Surrogate-model predictions for possibly hypothetical materials (not calculations):

[ML-r2SCAN meta-GGA] tetragonal Sc2Pt4AuSb3 [P-4m2]: cohesive energy = 4.83 eV per atom
[ML-r2SCAN meta-GGA] La4MoN4 [P4/nmm]: cohesive energy = 5.81 eV per atom